Predictions of a model fitted to DFT for known or invented materials:

We ran an ML model of the study of adsorption in HSE06+D4 (starting from r2SCAN's structures) on the (10-10) facet of Co<sub>3</sub>RuAu<sub>2</sub>Se<sub>6</sub> (space group #194) and found that its HSE06-D4 E<sub>ad</sub> of S is -0.37 eV.
When a Mo (100) contact to 1L SnS is calculated with ML-r2SCAN+rVV10, the ideal work of separation (unrelaxed) is 4.57 J m⁻².
We ran ML-r2SCAN+rVV10 on ThIr<sub>5</sub> (10-10) covered by cubic La<sub>2</sub>O<sub>3</sub> (110) (remark: this method failed a lab check) and found that its work per unit area to separate the interface into two free surfaces is 2.22 J m⁻².
When the Sn<sub>3</sub>Pt/a-HfSiO<sub>4</sub> interface, with 7 interfacial O atoms per nm² is calculated with ML-r²SCAN (remark: a learned potential made the glass; this method failed a lab check), the WF_eff is 5.06 eV.
When rhombohedral NaSc7F12 (space group R-3) is calculated with ML-r²SCAN, the conduction-band effective mass is 3.6 m_0.
We ran ML-r²SCAN on a neutral Zn vacancy in Y2Au3ZnAl4 (space group P-4m2) (Zn-rich) and found that its E<sub>form</sub> is 1.18 eV.
We ran ML-r2SCAN+rVV10 on monoclinic BiVO<sub>4</sub> (010) covered by K<sub>2</sub>Pt (110) (remark: this method failed a lab check) and found that its work per unit area to separate the interface into two free surfaces is 0.93 J m⁻².
We ran ML-r²SCAN on Ca<sub>2</sub>La<sub>3</sub>LuS<sub>8</sub> (space group #73) (remark: without LO-TO splitting) and found that its highest phonon wavenumber at q = 0 (without LO–TO splitting) is 305 cm^-1.
We ran ML-r²SCAN on NaPt8 (space group C2/m) and found that its Drude plasma frequency is 4.87 eV.
When La2CoMnO6 (space group P21/c) (at 300 K) is calculated with ML-r2SCAN+U, the isotopically pure lattice thermal conductivity is 4.3 W/mK.
We ran ML-PBEsol + SOC on Ta2WTe6 (space group C2/m) and found that its bulk resistivity at room temperature is 133 micro-ohm cm.
We ran ML-HSE06 on Cu<sub>2</sub>HfO<sub>4</sub> (space group #166) and found that its estimated E<sub>gap</sub> is 1.06 eV.
When the (1 0 3) facet of Be<sub>4</sub>SiN<sub>4</sub> (space group #25) is calculated with ML-r²SCAN, the ionization energy is 5.24 eV.
We ran ML-r²SCAN on Sr<sub>2</sub>PZnN (space group #123) and found that its E<sub>form</sub> is -0.85 eV per atom.
When interstitial P in LuTaO4 (space group P2/c) is calculated with an ML model of the study of a defect (r2SCAN, against HSE06's band edges) (remark: further charges may be stable), the ΔH<sub>f</sub> of the defect at E<sub>F</sub> = E<sub>VBM</sub> + E<sub>g</sub>/2 in its most favorable growth limit is 3.65 eV.
When Y2Al4O9 (space group Pbam) is calculated with ML-HSE06, the static k value is 11.5.
We ran ML-r²SCAN on amorphous SiO2/HfO2 with an oxide layer of 75% Tc and 25% Ga (remark: a learned potential made the glass; this method failed a lab check; the HfO2 is largely crystalline) and found that its gate threshold voltage shift is -0.117 V.
When Zr6Co2Al (space group Immm) is calculated with ML-r²SCAN, the estimated E<sub>gap</sub> is 0.00 eV.
We ran ML-r²SCAN on Ca<sub>3</sub>Al<sub>2</sub>O<sub>6</sub> (space group #167) and found that its static k value is 13.4.
When La<sub>2</sub>TiS<sub>5</sub> (space group #14) is calculated with ML-r²SCAN, the clamped-ion dielectric permittivity ε(∞) is 7.84.
We ran ML-HSE06 on RhSbS<sub>3</sub> (space group #148) and found that its estimated E<sub>gap</sub> is 0.91 eV.
We ran ML-r²SCAN on palladium in iridium at 400 K and found that its Gibbs free energy of grain boundary segregation is -0.36 eV.
We ran ML-r²SCAN on YCo<sub>12</sub>Ir<sub>6</sub> (space group #166) and found that its average linear thermal expansion coefficient at 300 K is 9.3 ppm/°C.
When In<sub>0.125</sub>Ga<sub>0.875</sub>As<sub>0.625</sub>P<sub>0.375</sub>/Al<sub>0.75</sub>Ga<sub>0.25</sub>As<sub>0.375</sub>P<sub>0.625</sub>, strained to GaAs (001) is calculated with ML-HSE06 + SOC (remark: this method failed a lab check), the CBO (Al<sub>0.75</sub>Ga<sub>0.25</sub>As<sub>0.375</sub>P<sub>0.625</sub> − In<sub>0.125</sub>Ga<sub>0.875</sub>As<sub>0.625</sub>P<sub>0.375</sub>) is -0.12 eV.